Machine-learning estimates for possibly hypothetical materials:

1. AlF5 in C2/c, (110) surface, from the bulk band edges: ML-r²SCAN+rVV10 ionisation energy 11.14 eV